Neural-network predictions for known or invented materials

an ML model of a learned potential run on amorphous La51Si29Sr20 oxynitride with 20% N finished: mass density (ρ) = 5.1 g/cm³
an ML model of a learned potential run on non-crystalline Si0.68Ca0.32O1.39N0.19 finished: mass density (ρ) = 2.8 g/cm³
an ML model of a learned potential run on non-crystalline Te37Ge34Se20Si9 finished: mass density (ρ) = 4.7 g/cm³
an ML model of a learned potential run on amorphous Ge41Ga12S40Se7 finished: mass density (ρ) = 3.9 g/cm³
an ML model of a learned potential run on non-crystalline Te78Ge10Se7Sb5 finished: mass density (ρ) = 5.5 g/cm³
an ML model of a learned potential run on amorphous As63Al33Sc4 oxynitride with 24% N finished: mass density (ρ) = 3.8 g/cm³
an ML model of a learned potential run on non-crystalline Se55Mg31Sb14 finished: mass density (ρ) = 4.3 g/cm³
an ML model of a learned potential run on non-crystalline As60Ge33Si7 finished: mass density (ρ) = 4.6 g/cm³
an ML model of a learned potential run on amorphous Al41Si30Y29 oxide finished: mass density (ρ) = 3.4 g/cm³
an ML model of a learned potential run on non-crystalline Ga42Se29Te29 finished: mass density (ρ) = 4.8 g/cm³
an ML model of a learned potential run on amorphous Si19Ge8Te45S28 finished: mass density (ρ) = 3.7 g/cm³
an ML model of a learned potential run on amorphous Si49Mg18Y18Sc15 oxide finished: mass density (ρ) = 3.2 g/cm³
an ML model of a learned potential run on non-crystalline Bi41Se39Te20 finished: mass density (ρ) = 5.5 g/cm³
an ML model of a learned potential run on amorphous SiTiOxNy (Si:Ti = 75:25, O:N = 95:5) finished: mass density (ρ) = 2.5 g/cm³
an ML model of a learned potential run on non-crystalline Si0.72Ta0.18Y0.1O1.53N0.34 finished: mass density (ρ) = 3.7 g/cm³
an ML model of a learned potential run on non-crystalline Al2O3-SrO-SiO2 (molar ratio 38.9:41.7:19.4) finished: mass density (ρ) = 3.3 g/cm³
an ML model of a learned potential run on non-crystalline Se52Ge33Si15 finished: mass density (ρ) = 4.1 g/cm³
an ML model of a learned potential run on non-crystalline MgO-Al2O3-Ta2O5 (molar ratio 71.8:17.9:10.3) finished: mass density (ρ) = 4.3 g/cm³
an ML model of a learned potential run on amorphous Si77Al18Yb5 oxynitride with 22% N finished: mass density (ρ) = 2.7 g/cm³
an ML model of a learned potential run on non-crystalline Al2O3-Y2O3-Sc2O3 (27 mol% Y2O3 and 26 mol% Sc2O3, balance Al2O3) finished: mass density (ρ) = 3.9 g/cm³
an ML model of a learned potential run on amorphous As25Si7Se68 finished: mass density (ρ) = 4.0 g/cm³
an ML model of a learned potential run on amorphous Sb71Al16Sr13 oxynitride with 9% N finished: mass density (ρ) = 4.7 g/cm³
an ML model of a learned potential run on amorphous Ge46Te40Se14 finished: mass density (ρ) = 5.2 g/cm³
an ML model of a learned potential run on non-crystalline Si0.76Ta0.24O1.73N0.26 finished: mass density (ρ) = 3.6 g/cm³
an ML model of a learned potential run on non-crystalline Mg0.61Si0.31Ti0.08O0.75N0.42 finished: mass density (ρ) = 3.0 g/cm³
an ML model of a learned potential run on non-crystalline TiO2-Sc2O3-SiO2-Al2O3 (molar ratio 49.1:17.6:25.2:8.2) finished: mass density (ρ) = 3.6 g/cm³
an ML model of a learned potential run on non-crystalline TiO2-SiO2 (31 mol% SiO2, balance TiO2) finished: mass density (ρ) = 3.5 g/cm³
an ML model of a learned potential run on amorphous As25Sb15Ge6Te41Se13 finished: mass density (ρ) = 5.3 g/cm³
an ML model of a learned potential run on amorphous Sb15Ga18S67 finished: mass density (ρ) = 3.4 g/cm³
an ML model of a learned potential run on non-crystalline Al2O3-TiO2-La2O3-GeO2 (molar ratio 37.2:38:8.8:16.1) finished: mass density (ρ) = 4.0 g/cm³
an ML model of a learned potential run on non-crystalline Se64Sb20Si16 finished: mass density (ρ) = 4.2 g/cm³
an ML model of a learned potential run on amorphous Se81Y19 oxide finished: mass density (ρ) = 3.8 g/cm³